Surrogate-model predictions

estimated r2SCAN+rVV10 run on P4/mmm CoPt(100) on P21/c SrNb2O6(010) (remark: this method failed a lab check: work of separation) finished: work of separation = 1.43 J/m²
estimated r2SCAN+rVV10 run on tetragonal yttrium disilicide (101) on iron disilicide (010) (remark: this method failed a lab check: work of separation) finished: work of separation = 2.11 J/m²